Please note that all values here are machine-learned estimates of the indicated method's results, not actual calculations or measurements. Some random noise has been added.

ML-predicted DFT-HSE06 puts the association energy for neutral pair from neutral constituents (positive if bound) for the Ru_{i}–Al_{Ge} center in diamond-cubic germanium at 1.2 eV.
The value we adopt for the ML-predicted DFT-HSE06 pairing energy for neutral pair from neutral constituents (> 0 is attractive) of Pt on Ge's site next to interstitial B in diamond-cubic Ge (Fd-3m) is 2.2 eV.
For reference, the ML-predicted DFT-HSE06 attachment energy (one extra neutral interstitial joining a neutral cluster, positive if bound) for an extra Ag atom between lattice sites held at the vacancy-centred Ga2V cluster in diamond cubic Si (Fd-3m) is 3.6 eV.
The ML-predicted DFT-HSE06 value of the incremental binding energy (separate cluster and interstitial minus the combined complex, all neutral) for the defect in Si (silicon) made by adding interstitial Zn to the vacancy-dopant cluster Ge3V is 4.75 eV.
Next is the complex formed by a hafnium atom occupying a silicon lattice site and an yttrium atom occupying a germanium lattice site in zinc-blende SiGe (F$\bar{4}$3m, an ordered alloy), where ML-predicted DFT-HSE06 puts the pair binding energy (neutral defects, energy released on pairing) at 2.3 eV.
Note that the ML-predicted DFT-HSE06 complex binding energy (positive means attraction) for neutral defects for the platinum interstitial adjacent to the ruthenium interstitial in zincblende Si₀.₅Ge₀.₅ (modeled as an ordered alloy) is 0.9 eV.
With ML-predicted DFT-HSE06, the interstitial trapping energy (energy before capture minus energy after, neutral charge states throughout) for interstitial O added to the dopant-decorated vacancy InV in Si is 1.89 eV.
In this work, the stepwise interstitial binding energy for the defect in diamond cubic silicon made by adding Al at an interstitial site to a complex of one vacancy and two Mg on adjoining lattice sites (remark: all defects neutral) at the ML-predicted DFT-HSE06 level is 2.82 eV.
According to ML-predicted DFT-HSE06, the binding energy E$_b$ for neutral defects (positive means attraction) for the H$_{\mathrm{i}}$–Na$_{\mathrm{Si}}$ complex in zinc blende Si$_{0.5}$Ge$_{0.5}$ (ordered alloy structure) equals about 2.39 eV.
ML-predicted DFT-HSE06 predicts the neutral-interstitial binding energy for Si-I containing one Cr atom in an interstitial position attached to the InV cluster to be about 1.7 eV.
